Approximate values from a learned model for real and hypothetical materials (not calculations)

[ML-r2SCAN] trigonal Be₁₂Mg₄N₁₆Th₃Zr [No. 164]: ε_s = 23.7